Estimates from a network trained on simulations for materials that may not exist

Compound & Symmetry & Case & Method & Surface energy [J m-2] \\
\hline
orthorhombic CeZrTa₂N₆ & Pmc2₁ & (010) surface & ML-r2SCAN & 1.50 \\
orthorhombic P₅Zn₂Co₅ & Pmn2₁ & (010) surface & ML-r²SCAN+rVV10 & 1.46 \\
monoclinic Na₂PdI₆ & P2₁/c & (010) surface & ML-r²SCAN+rVV10 & 0.21 \\
orthorhombic ZrVAl & Amm2 & (031) surface & ML-r2SCAN & 2.00 \\